Task: estimate the ML-r2SCAN result for triclinic MoHf3Li2CN8 (P1).
Answer: G-modulus 57 GPa

Task: estimate the ML-r2SCAN result for In2Si2TcMo6W (R-3m).
Answer: plasma frequency ω_p 3.74 eV

Task: estimate the ML-r2SCAN and r2SCAN+rVV10 result for orthorhombic AlMnBa2S5 (Cmc21).
Answer: total (electronic + ionic) dielectric constant 14.5

Task: estimate the ML-r2SCAN result for Ti3Zr on amorphous Al2O3 (remark: a learned potential made the glass; this method failed a lab check).
Answer: effective work function 3.70 eV

Task: estimate the ML-r2SCAN+rVV10 result for monoclinic C6H5ClBr2O (P21/c).
Answer: estimated bandgap energy 3.53 eV

Task: estimate the ML-r2SCAN+rVV10 with HSE06 band edges result for Ru(0001) on ZrO2-ended BaZrO3(001) (cubic perovskite structure).
Answer: φ_Bn 1.79 eV

Q: What does ML-r2SCAN give for Tl3Cu on amorphous ZrO2 with 2 O/nm² between them (remark: a learned potential made the glass; this method failed a lab check)?
A: The effective work function is 4.38 eV.

Q: What does ML-r2SCAN give for WNi2Rh2 (C2/m)?
A: The heat of formation is -0.08 eV/atom.

Task: estimate the ML model of a dielectric-dependent hybrid + spin-orbit coupling result for the SrSnO3/LaSc0.75Al0.25O3 heterojunction on Ba0.5Ca0.5ZrO3(001) (remark: this method failed a lab check).
Answer: band offset VBM(SrSnO3) − VBM(LaAl0.25Sc0.75O3) -0.62 eV

Q: What does ML-r2SCAN with HSE06 band edges give for the V_Se defect in cubic BaSe (Fm-3m) (in the growth that favours it most) (remark: further charges may be stable)?
A: The defect formation energy at mid-gap is -1.05 eV.

Task: estimate the ML-r2SCAN+rVV10 result for triclinic GaZn2GeSiP5 (P-1).
Answer: G-modulus 55 GPa

Q: What does ML-HSE06 give for orthorhombic GaO (Pnnm)?
A: The electronic dielectric constant is 4.32.

Q: What does ML-r2SCAN+rVV10 give for the (010) surface of Na2ReSnMoSe2S5 (Pmn21)?
A: The specific surface energy is 0.28 J m-2.

Task: estimate the ML-r2SCAN+U result for rhombohedral MnTe6O13 (R-3).
Answer: heat of formation -1.24 eV/atom

Q: What does ML-r2SCAN+rVV10 give for FeP2S6 (C2)?
A: The G-modulus is 18.1 GPa.

Q: What does ML-r2SCAN give for amorphous ZrO2 with a LuTi overlayer, with 2 interfacial O atoms per nm² (remark: a learned potential made the glass; this method failed a lab check)?
A: The effective work function is 3.50 eV.